# A fitted model's guesses (not first-principles results)

With ML-r2SCAN, we obtain for SrPt2Si [R-3m] an unscreened intraband plasma energy of 6.0 eV. Calculations on Ru3IrSe8 [Immm] with ML-r2SCAN yield a minimum principal-axis bare plasma energy ħω_p,min of 1.6 eV. Calculations on a (111)-oriented Pd3VTe4 surface [P2/m] with ML-r2SCAN yield a mean of the two principal surface stresses (tension positive) of 0.9 N/m. Calculations on CaIrN [P4_2/mmc] with ML-r2SCAN yield an elastic anisotropy (universal index) of 4. With ML-r2SCAN, we obtain for Nb2Rh9Ga [P4/mmm] a R(633 nm) of 63 %. Calculations on Gd2GaAlO6 [P1] with ML-r²SCAN+U and HSE06 yield a frequency of the strongest IR mode of 336 cm⁻¹. Calculations on a Zn antisite on the Se site in ZnPbSe2 [Pna2_1] with ML-r²SCAN with HSE06 band edges (remark: further charges may be stable) yield a (0/-1) CTL below the CBM of 0.5 eV. With ML-r²SCAN+rVV10 shifted to the HSE06 gap, we obtain for Sr3LaYS6 [R-3c] a direct optical absorption coefficient α at λ = 589 nm of 0 per μm. With ML-r2SCAN, we obtain for YSn12BSb12 [P-6] an interband contribution to ε2 at 1 eV of 35. With ML-PBEsol+U, we obtain for Sr6NbO8 [Fm-3m] a highest infrared-active longitudinal optical mode frequency of 531 cm⁻¹. With ML-r²SCAN with spin–orbit coupling, we obtain for Mg6AsPN2 [Imm2] a spin splitting of the valence band of 0.0 meV. With ML-r2SCAN, we obtain for La6CrSn2Ge9Au12 [P-3] an elastic stiffness C33 of 135 GPa. Calculations on Y13Ag2RuPt18Rh6 [P4_1] with ML-r2SCAN yield a modulus of the electron spin polarization P(EF) of 3 %. Calculations on Hf14Al7Cu4NiP9 [P-4m2] with ML-r2SCAN yield an interband contribution to ε2 at 1.25 eV of 30. With ML-r2SCAN, we obtain for Ta3V2InPd6 [P4/mmm] a vl of 4.8 km/s. Calculations on GeIrSe [P21/c] with ML-r2SCAN yield a Poisson ratio of 0.24. With ML-r2SCAN, we obtain for CuPdSe4 [P2/m] an energy of the lowest plasmon mode of 20 eV. Calculations on BiSnS2Br [C2/m] with ML-r2SCAN yield a vibrational Helmholtz energy A_vib at 200 K of -13 meV/atom. Calculations on Ag2BeSnS4 [Pm] with ML-r²SCAN+rVV10 yield a vibrational Helmholtz energy A_vib at 100 K of 34 meV/atom. Calculations on La2Zn3Ir2Al [P4mm] with ML-r2SCAN yield a CIE 1976 lightness of 79. With ML-r2SCAN, we obtain for AlCuZnIn [Pmmm] an interband contribution to ε2 at 1.5 eV of 34. With ML-r2SCAN, we obtain for Ru4Nb5Pd2 [C2/m] a mean imaginary part of the interband dielectric function from 800 to 2500 nm of 60. Calculations on InSn3RhS9 [P-1] with ML-r²SCAN+rVV10 yield a net spin moment of 0.00 μ_B/atom. Calculations on P63/mmc AgAlO2(10-10) on R-3m NaErS2(10-14), fit 2 with ML-r²SCAN+rVV10 with HSE06 band edges (remark: 4f levels left out) yield a conduction band lineup (film measured from the substrate) of -1.3 eV. With ML-r2SCAN, we obtain for Cu2MnSnSe2S2 [C2] a vl of 4.5 km/s. With ML-r2SCAN, we obtain for HfTa5Se4 [C2/m] a DOS at EF with SOC of 0.39 per eV per atom. With ML-r²SCAN+rVV10, we obtain for CsRb2Cu9Se6 [R3] a me* in the ab plane of 0.3 m_0. With ML-r2SCAN, we obtain for Li4MoO2N2 [P-1] an average LO phonon energy of 83 meV. With ML-HSE06, we obtain for TaNb3O10 [P1] an estimated minimum direct band gap of 4.0 eV. Calculations on Rb2Sn(IO3)6 [R-3] with ML-r²SCAN shifted to the HSE06 gap yield a 589 nm birefringence of 0.06. Calculations on a tetragonal FeF2(110)/perovskite LaRhO3(001) stack with ML-r²SCAN+rVV10 yield an interfacial dipole of 0.6 eV. With ML-r2SCAN, we obtain for Sn2FeRh5 [I4/mmm] a relative change in magnetic moment per unit volumetric strain, (dM/M)/(dV/V) of 0.5.